To the reader: each result here is what a machine-learned model estimates the named functional would give, not a calculation or measurement. Some random noise has been added.

The value we adopt for the ML-DFT-r2SCAN relaxed separation work (lower of the values for leaving the impurity on the film or on the substrate) of an overlayer of Bi (0001) on monoclinic tungsten trioxide-type WO3 (-101) with O at a coverage of 0.50 ML at the buried interface (remark: not checked against measurements) is about 0.2 J m⁻².
Entry for Hf-ended orthorhombic perovskite-type SrHfO3 (101) coated with Mo (110), with 12.1 S atoms per square nanometre at the boundary (remark: this method failed a lab check: a work of adhesion's change between two substrates): ML-r²SCAN+rVV10 relaxed film-substrate work of separation = 1.0 J m⁻².
We consider the interface between Co (0001) and Sr-ended orthorhombic perovskite-type SrHfO3 (101) containing a sheet density of 9.8e14 F atoms per cm² (remark: this method failed a lab check: a work of adhesion's change between two substrates), for which the ML-r²SCAN+rVV10 work of separation (relaxed separated slabs minus the joined interface, per unit area, with the impurity on its preferred side) is about 1.3 J m⁻².
The ML-r²SCAN+rVV10 number for the relaxed separation energy per unit area of CrB-type VB (101) covered first with Ti at an areal density of 12.8 nm^-2 and then with La (111) (remark: this method has passed no lab check, and failed one on pairs that react) is 2.4 J m⁻².
For the Al (001)-on-B-ended aluminium diboride-type AlB2 (0001) interface carrying an amount of F equivalent to 0.73 ML (remark: this method has passed no lab check, and failed one on pairs that react), ML-r²SCAN+rVV10 gives the relaxed work of separation as 1.87 J m⁻².
This section concerns a layer of Fe (110) on a substrate of Pt-ended delafossite-type PtCoO2 (0001) with B impurities at 8.8e14 cm⁻² sandwiched between them (remark: not checked against measurements), whose work of separation (relaxed, with the impurity staying on whichever surface gives the lower energy) in ML-DFT-r2SCAN is 4.8 J m⁻².
The ML-DFT-r2SCAN prediction for the work of separation (relaxed, with the impurity staying on whichever surface gives the lower energy) of Cu (111) on Ga2O3 (010) (β-gallia type) with B at 0.56 monolayer coverage trapped beneath the film (remark: not checked against measurements) is 1.59 J m⁻².
With exchange and correlation described by ML-DFT-r2SCAN, the relaxed separation energy per unit area for Fe (110) on delafossite-type PtCoO2 (11-20) with N impurities at 7.8e14 cm⁻² trapped beneath the film (remark: not checked against measurements) is about 1.9 J m⁻².
The predicted film-substrate work of separation (including relaxation, with the impurity remaining on the surface where it is more stable) for the Os (0001)/Pt-ended delafossite-type PtCoO2 (0001) interface after the addition of 2.1 atoms/nm² of Cl (remark: this method has passed no lab check, and failed one on pairs that react), using ML-r²SCAN+rVV10, is about 3.8 J m⁻².
Going by ML-r²SCAN+rVV10, the work of separation (relaxed separated slabs minus the joined interface, per unit area, with the impurity on its preferred side) for the CuAu (101)/molybdenum disilicide-type WSi2 (101) interface with 1.2e15 atoms/cm² of S (remark: this method has passed no lab check, and failed one on pairs that react) should be 1.2 J m⁻².
